| Crystal | Space group | Case | Functional | Remark | Result |
|---|---|---|---|---|---|
| In0.6875Ga0.3125As/In0.3125Ga0.6875As on In0.4375Al0.5625As0.4375P0.5625(110) | - | - | ML-HSE06 with spin–orbit coupling | this method failed a lab check | hole barrier from the first layer into the second 0.2 eV |
| HfN₆Sc₅Zr | #229 | (100)-oriented surface | ML-DFT-r2SCAN | - | surface energy 1.5 J/m² |
| K₂Mn₃S₄ | #13 | - | ML-DFT-r2SCAN | - | mean electron mass 7 electron masses |
| ordered NaIn₀.₅Al₀.₅Te₂ | #4 | - | ML-r2SCAN+rVV10 | - | hole mass 0.8 m_e |
| LaZr₅ | #65 | - | ML-DFT-r2SCAN | - | estimated band gap 0.0 eV |
| cubic GaP(110)/TmScO₃(112̄0) [R3c] interface | - | - | ML-r2SCAN+rVV10 | this method failed a lab check | work of separation 1.4 J/m² |
| molybdenum | #229 | (110)-oriented surface | ML-DFT-r2SCAN | - | surface energy 3.0 J/m² |
| ML α-In₂Se₃ (tetrahedral In down) supported on Os(0001) | - | - | ML-r2SCAN+rVV10 with HSE06 band edges | this method failed a lab check | electron barrier 0.1 eV |
| AlNaS₂ | #166 | Si_Al | ML-r2SCAN with HSE06 band edges | further charges may be stable | transition level above valence band (0/-1) 2.9 eV |
| Mg8RhTi31N40 | P4/m | - | ML-DFT-r2SCAN | - | bulk modulus 266 GPa |
| CeO₂(111) with a Cr(110) overlayer | - | - | ML-r2SCAN+rVV10 | this method failed a lab check | work of separation 2.6 J/m² |
| ZrOs on 6H-SiC(0001) | - | - | ML-DFT-r2SCAN | - | interface energy 2.0 J/m² |
| LaIr₅/Si(001) interface | - | - | ML-r2SCAN with HSE06 band edges | this method failed a lab check | electron barrier 0.5 eV |
| AsMgSbSr₂ | #36 | - | ML-r2SCAN+rVV10 | without LO-TO splitting | top optical phonon 262 cm⁻¹ |
| Ge₂Ti₈W | #71 | - | ML-DFT-r2SCAN | - | plasma frequency 1.9 eV |
| Be₂InLiTe₄ | #82 | - | ML-DFT-r2SCAN | - | bulk modulus 42 GPa |
| BaY2Mn | Cmcm | (041) surface | ML-RPBE | - | adsorption energy of CH3 by RPBE 0.2 eV |
| CuIn₂O₄ | #1 | - | ML-r2SCAN and HSE06 | - | electronic permittivity 4.4 |
| CuSe₇Y₈ | #225 | (331)-oriented surface | ML-RPBE | - | adsorption energy of H by RPBE -0.5 eV |
| NaPd₆PuTi₈ | #221 | - | ML-DFT-r2SCAN | - | bulk modulus 125 GPa |
| β-(Al₀.₇₅In₀.₂₅)₂O₃–β-AlIn₀.₂₅Ga₀.₇₅O₃ heterointerface on β-Ga₂O₃(010) | - | - | an ML model of a dielectric-dependent hybrid with spin–orbit coupling | this method failed a lab check | electron barrier from the first layer into the second -0.2 eV |
| ScGa on ZnTe(001) | - | - | ML-DFT-r2SCAN | - | interface energy -0.3 J/m² |
| CaGdO | #129 | - | ML-DFT-PBEsol | - | resistivity at 300 K 37 μΩ cm |
| NiInS3 | C2/m | - | ML-DFT-HSE06 | - | estimated band gap 0.9 eV |
| tetragonal BaCu₂O₂(100) grown on orthorhombic Ag₂SeO₄(011) | - | - | ML-r2SCAN+rVV10 with HSE06 band edges | - | valence offset (film less substrate) 1.1 eV |
| hexagonal NbN(101̄0)/tetragonal Mo₅Si₃(110) interface | - | - | ML-r2SCAN+rVV10 | this method failed a lab check | work of separation 3.2 J/m² |
| C₅H₁₀BrN₃O | #2 | - | ML-r2SCAN, with HSE06's ε∞ | - | static permittivity 4.1 |
| NiZrF6 | P-31c | - | ML-r2SCAN+U | - | shear modulus 27 GPa |
| Na2SrO2 | P-1 | - | ML-DFT-r2SCAN | - | static permittivity 9 |
| (Lu,Ca)Ox-inserted amorphous SiO₂/HfO₂ (inserted cations: 75% Lu, 25% Ca) | - | - | ML-DFT-r2SCAN | a learned potential made the glass; this method failed a lab check; the HfO2 is largely crystalline | threshold shift -0.42 V |
| Ge₄Nb₂V | #193 | - | ML-DFT-r2SCAN | - | bulk modulus 153 GPa |
| AlF₆TlZn | #74 | - | ML-DFT-r2SCAN | - | mean electron mass 1.3 electron masses |